Estimates for ideal, clean interfaces

tetragonal HfO2(100) on a trigonal GeO2(10-11) substrate / surrogate r2SCAN+rVV10 / work of separation: 2.38 J/m²
CaAg(010) on a WN(0001) substrate / surrogate r2SCAN+rVV10 / work of separation: 3.67 J/m²
F-43m ZnTe(100) on P4/nmm PbClF(001) / surrogate r2SCAN+rVV10 / work of separation: 0.23 J/m²
Pd(110) on a LaInO3(100) substrate / surrogate r2SCAN+rVV10 (remark: this method failed a lab check: work of separation) / work of separation: 1.62 J/m²
NiS(10-11) on a MoP(0001) substrate / surrogate r2SCAN+rVV10 / work of separation: 3.66 J/m²
V3B2(100) on a Ba3MgNb2O9(01-11) substrate / surrogate r2SCAN+rVV10 (remark: this method failed a lab check: work of separation) / work of separation: 2.75 J/m²
Ti(0001) on an Al(100) substrate / surrogate r2SCAN+rVV10 / work of separation: 3.76 J/m²
SrSn(001) on a Co2AlSi2(11-20) substrate / surrogate r2SCAN+rVV10 / work of separation: 1.62 J/m²